Estimates from a network trained on simulations for real and hypothetical materials:

| Compound | Symmetry | Method | High-frequency dielectric constant ε∞ |
|---|---|---|---|
| BaZnAsOs2F13 | P-1 | ML-PBEsol+U | 2.87 |